Surrogate-model predictions for materials that may not exist:

ML-r2SCAN run on glassy LaSiScOx (La:Si:Sc = 53:28:19) (remark: a learned potential made the glass) finished: formation energy = -3.47 eV/atom
ML-r²SCAN+rVV10 run on Hf2PTe2 (2L) (remark: this method failed a lab check) finished: work of separation = 0.355 J/m²